Machine-learning estimates, not calculations

Calculations on a nearest-neighbor pair of a N interstitial and Al replacing a Mo atom in 2H-MoS2 with ML-predicted HSE06 (remark: shallow levels aren't counted) yield a charge transition level (0/-1) below the conduction band minimum of 1.24 eV.
Calculations on C on N's site next to Na on Ga's site in hexagonal GaN with surrogate HSE06 (remark: shallow levels aren't counted) yield a depth of the -2/-3 level below the CBM of 0.05 eV.
With surrogate HSE06, we obtain for the Fe_Al-Se_O pair in sapphire (Al2O3) (remark: shallow levels aren't counted) a transition level below conduction band (-1/-2) of 0.79 eV.
With estimated HSE06, we obtain for the 1NN complex of a vacant As site with substitutional Se on the As site in zinc-blende GaAs (space group F-43m) (remark: shallow levels aren't counted) a +2/0 thermodynamic level below the CBM of 0.87 eV.
With ML-estimated HSE06, we obtain for a complex of a Be interstitial and a Li_i interstitial in wurtzite AlN (remark: shallow levels aren't counted) a CBM-referenced depth of ε(+3/+1) of 2.46 eV.
With ML-HSE06, we obtain for the K-on-Si substitution next to the Al-on-Si substitution in α-quartz SiO2 (remark: shallow levels aren't counted) a +1/0 thermodynamic level below the CBM of 6.66 eV.
Calculations on interstitial sodium neighboring interstitial vanadium in monoclinic ZrO$_{2}$ with ML-predicted DFT-HSE06 (remark: shallow levels aren't counted) yield a transition level below conduction band (+4/+3) of 2.99 eV.
Calculations on Be on Si's site next to Bi on Si's site in 4H-SiC with ML-HSE06 (remark: shallow levels aren't counted) yield a transition level below conduction band (0/-1) of 2.47 eV.
With surrogate HSE06, we obtain for F on O's site next to Sn on Hf's site in HfO2 (space group Pca21) (remark: shallow levels aren't counted) a CBM-referenced depth of ε(+1/-1) of 1.76 eV.